crystal & symmetry & functional & maximum ω$_{LO}$(Γ) [1/cm] \\
\hline
YPS$_4$ & P-1, #2 & ML-r2SCAN+rVV10 & 629 \\
CaMg5Sb4 & P-3m1 & ML-r²SCAN & 276 \\
CdWS4 & Cmcm & ML-r²SCAN & 489 \\
La2CoRuO6 & P21/c & ML-r2SCAN+U & 645 \\
KRbTl$_2$I$_8$ & Pnna, #52 & ML-r2SCAN+rVV10 & 161 \\
Ca2Cu8Sn2RuO12 & C2/c & ML-r2SCAN+rVV10 & 720 \\
GeC2N6H12F6 & C2/m & ML-r2SCAN+rVV10 & 3778 \\
Sr$_2$YGaO$_5$ & Cmc2$_1$, #36 & ML-r²SCAN & 666 \\
KErO2 & R-3m & ML-r2SCAN+rVV10 & 541 \\
Ra2Ca(BO3)2 & C2/m & ML-r²SCAN & 1321 \\
BaSb2F12 & P-1 & ML-r2SCAN+rVV10 & 703 \\
Li$_8$WO$_8$ & P2$_1$/c, #14 & ML-r²SCAN & 846 \\
Sr$_2$PH$_8$NCl$_6$ & P1, #1 & ML-r2SCAN+U+rVV10 & 3451 \\
NaCl & Fm-3m, #225 & ML-r2SCAN+rVV10 & 257 \\
Rb$_3$GaF$_6$ & Fm-3m, #225 & ML-r2SCAN+rVV10 & 537 \\
Ca$_2$MgSi$_2$O$_7$ & P2$_1$/c, #14 & ML-r²SCAN & 1086 \\
Ac$_3$O$_4$Br & P4/mmm, #123 & ML-r²SCAN & 523 \\
BiSbO$_2$S & R3m, #160 & ML-r2SCAN+rVV10 & 561 \\
TlNiAlBr6 & P-1 & ML-r²SCAN & 390 \\
NaCaGa$_3$H$_{12}$ & P2$_1$/c, #14 & ML-r²SCAN & 2071 \\
SrAl$_2$As$_2$O$_7$ & R32, #155 & ML-r²SCAN & 1028 \\
CsGeON & Pca2$_1$, #29 & ML-r²SCAN & 868 \\
MgZnInGeF$_{12}$ & R-3, #148 & ML-r²SCAN & 642 \\
Sc$_2$Ni$_3$AsO$_9$ & Pc, #7 & ML-r2SCAN+U & 731 \\
Sr$_2$F$_3$At & P-3m1, #164 & ML-r²SCAN & 369 \\
Tb2Th2O5S2 & I4/mmm & ML-r²SCAN & 694 \\
MgGa$_2$Bi$_4$S$_{10}$ & P4/nnc, #126 & ML-r2SCAN+rVV10 & 386 \\
Bi$_2$O$_2$(CN$_2$) & P-3m1, #164 & ML-r²SCAN & 2233 \\
C4Li12O14P2Mg & P-1 & ML-r2SCAN+rVV10 & 1624 \\
CaLaGaO$_4$ & Pnma, #62 & ML-r2SCAN+U & 705 \\
MgTiWO$_6$ & P-31c, #163 & ML-r²SCAN & 810 \\
Sr$_4$O$_3$F$_2$ & C2/m, #12 & ML-r²SCAN & 490 \\